{"compound": "Hf2CaSi4Ga3", "space_group": "P-4m2", "method": "ML-r²SCAN", "predicted band gap [eV]": 0.0}
{"compound": "V3Co11Cr4", "space_group": "P6/mmm", "method": "ML-r²SCAN", "predicted band gap [eV]": 0.0}
{"compound": "AcRe3N6", "space_group": "P-62m", "method": "ML-r²SCAN", "predicted band gap [eV]": 0.1}
{"compound": "Mg3B2N4", "space_group": "I-4", "method": "ML-r²SCAN", "predicted band gap [eV]": 3.1}
{"compound": "Ca2CuAg", "space_group": "Amm2", "method": "ML-r²SCAN", "predicted band gap [eV]": 0.0}
{"compound": "Ba2Cr3O10", "space_group": "C2/m", "method": "ML-r²SCAN", "predicted band gap [eV]": 0.4}
{"compound": "NbPt9Ga2", "space_group": "Pma2", "method": "ML-r²SCAN", "predicted band gap [eV]": 0.0}
{"compound": "AgTaWO6", "space_group": "P-31c", "method": "ML-r²SCAN+U", "predicted band gap [eV]": 1.9}